Surrogate-model predictions

When Fm-3m Cu(110) on Pm-3n V3Sn(110) is calculated with estimated r²SCAN+rVV10, the work of separation is 4.26 J/m².
When Ga(010) on GaPO4(01−12) (berlinite structure) is calculated with estimated r²SCAN+rVV10 (remark: this method failed a lab check: a work of adhesion's change between two substrates), the work of separation is 1.08 J/m².
We ran estimated r²SCAN+rVV10 on B2 HoRh (110) on hexagonal ScB2 (0001) and found that its work of separation is 4.35 J/m².
When P63/mmc Ru(0001) on P63/mmc LiO(10-10) is calculated with estimated r²SCAN+rVV10 (remark: this method failed a lab check: work of separation), the work of separation is 0.67 J/m².
We ran estimated r²SCAN+rVV10 on hexagonal Mg (10-10) on bcc Li (100) and found that its work of separation is 1.11 J/m².
We ran estimated r²SCAN+rVV10 on bcc V (110) on orthorhombic CaSO4 (001) (remark: this method failed a lab check: work of separation) and found that its work of separation is 0.72 J/m².
When Pnma Ru4Si3(001) on Pnnm RuP2(010) is calculated with estimated r²SCAN+rVV10 (remark: this method failed a lab check: work of separation), the work of separation is 3.46 J/m².
We ran estimated r²SCAN+rVV10 on Cmcm TaB(010) on Pm-3m Na3OCl(110) (remark: this method failed a lab check: work of separation) and found that its work of separation is 0.87 J/m².
When CoAl(110) on NiSi(111) (MnP structure) is calculated with estimated r²SCAN+rVV10 (remark: this method has passed no lab check, and failed one on pairs that react), the work of separation is 3.62 J/m².
We ran estimated r²SCAN+rVV10 on Fe (110) deposited on scheelite-type BaWO4 (101) (remark: this method failed a lab check: a work of adhesion's change between two substrates) and found that its work of separation is 0.62 J/m².
When A15 Nb3Au (111) on fluorite-type NiSi2 (111) is calculated with estimated r²SCAN+rVV10, the work of separation is 3.72 J/m².
When tetragonal WSi2 (110) on orthorhombic BaGeO3 (001) is calculated with estimated r²SCAN+rVV10 (remark: this method failed a lab check: work of separation), the work of separation is 0.91 J/m².
When P63/mmc Hf(0001) on Immm Sr2PdO3(001) is calculated with estimated r²SCAN+rVV10 (remark: this method failed a lab check: work of separation), the work of separation is 1.94 J/m².
We ran estimated r²SCAN+rVV10 on cubic LaSe (100) on tetragonal V3B2 (201) and found that its work of separation is 2.07 J/m².
When Fm-3m Au(111) on Pm-3m LiTl(110) is calculated with estimated r²SCAN+rVV10, the work of separation is 1.81 J/m².
When L10 NbIr (100) on trigonal Ni2In3 (10-10) is calculated with estimated r²SCAN+rVV10, the work of separation is 3.48 J/m².
When rhombohedral GeTe (11-20) on orthorhombic Sr2Nb2O7 (010) is calculated with estimated r²SCAN+rVV10, the work of separation is 0.35 J/m².
When fluorite-type PrH2 (110) on cubic LaSn3 (110) is calculated with estimated r²SCAN+rVV10, the work of separation is 1.33 J/m².
We ran estimated r²SCAN+rVV10 on 4H SiC (10-10) on loellingite FeAs2 (010) and found that its work of separation is 2.42 J/m².
We ran estimated r²SCAN+rVV10 on γ′-Cu3Al (021) on cubic LaH2 (111) and found that its work of separation is 1.9 J/m².
We ran estimated r²SCAN+rVV10 on I4/mmm Ca2ZnN2(001) on R3m GeTe(11-20) and found that its work of separation is 0.56 J/m².
We ran estimated r²SCAN+rVV10 on bcc K (110) on cubic YIr2 (111) and found that its work of separation is 1.17 J/m².
When Pm-3m ThTe(110) on P-4m2 InGaSb2(100) [zincblende (110)] is calculated with estimated r²SCAN+rVV10 (remark: this method failed a lab check: work of separation), the work of separation is 1.22 J/m².
When C15 HfMo2 (111) on pyrite-type PdSb2 (111) is calculated with estimated r²SCAN+rVV10, the work of separation is 4.06 J/m².
When α-Pa (110) on rhombohedral In6WO12 (0001) is calculated with estimated r²SCAN+rVV10 (remark: this method failed a lab check: work of separation), the work of separation is 4.18 J/m².
When TaN (10-11) [P-6m2] on hexagonal WC (10-11) is calculated with estimated r²SCAN+rVV10, the work of separation is 6.55 J/m².
When cubic La (111) on cubic TiC (100) is calculated with estimated r²SCAN+rVV10, the work of separation is 2.51 J/m².
We ran estimated r²SCAN+rVV10 on cubic TiC (100) on sulvanite-type Cu3TaTe4 (100) (remark: this method failed a lab check: work of separation) and found that its work of separation is 0.85 J/m².
When Pbam Ru5Si3(100) on Pnma Nb2C(100) is calculated with estimated r²SCAN+rVV10, the work of separation is 4.96 J/m².
When tetragonal CuInSe2 (110) on cubic PtP2 (110) is calculated with estimated r²SCAN+rVV10, the work of separation is 1.52 J/m².
We ran estimated r²SCAN+rVV10 on cubic YH2 (111) on hexagonal WS2 (0001) (remark: this method failed a lab check: work of separation) and found that its work of separation is 0.71 J/m².
When hexagonal Ba4Ta2O9 (0001) on 4H SiC (10-10) is calculated with estimated r²SCAN+rVV10, the work of separation is 0.9 J/m².